Estimated by a model fitted to DFT

Within ML-r2SCAN+rVV10, rhombohedral AgScO$_{2}$ (0001) covered by orthorhombic CdP$_{2}$ (100) is found to have a work of separation of 1.71 J/m².

cubic CdSe (100) covered by orthorhombic CaNb$_{2}$O$_{4}$ (100) was studied in ML-r2SCAN+rVV10, where its work of separation equals 0.88 J/m².

rhombohedral BaSiF$_{6}$ (11-20) covered by tetragonal MnPt (110) was studied in ML-r2SCAN+rVV10 (remark: this method failed a lab check: work of separation), where its work of separation equals 0.46 J/m².

orthorhombic Ir$_{2}$Si (010) covered by trigonal Ta$_{2}$C (0001) was studied in ML-r2SCAN+rVV10, where its work of separation equals 6.04 J/m².

Within ML-r2SCAN+rVV10, TiO$_{2}$ (100) [P4$_{2}$/mnm] covered by tetragonal MgSb$_{2}$O$_{6}$ (001) is found to have a work of separation of 0.97 J/m².

cubic NbO (110) covered by cubic ScNi$_{2}$ (111) was studied in ML-r2SCAN+rVV10, where its work of separation equals 2.26 J/m².

cubic CuCl (100) covered by orthorhombic AlInN$_{2}$ (010) [wurtzite (10-10)] was studied in ML-r2SCAN+rVV10, where its work of separation equals 1.3 J/m².

Within ML-r2SCAN+rVV10, Fm-3m NaF(100) on Pnma PrScO3(100) is found to have a work of separation of 0.75 J/m².

Within ML-r2SCAN+rVV10, Fm-3m TaC(100) on Fm-3m PtIn2(110) is found to have a work of separation of 1.52 J/m².

cubic ZnTe (110) covered by cubic ZnRh$_{2}$O$_{4}$ (110) was studied in ML-r2SCAN+rVV10, where its work of separation equals 1.58 J/m².

Within ML-r2SCAN+rVV10, rhombohedral InF$_{3}$ (0001) covered by cubic Ni$_{3}$Si (111) (remark: this method failed a lab check: work of separation) is found to have a work of separation of 0.9 J/m².

Within ML-r2SCAN+rVV10, cubic LuRh$_{2}$ (111) covered by cubic TiTc (111) is found to have a work of separation of 4.54 J/m².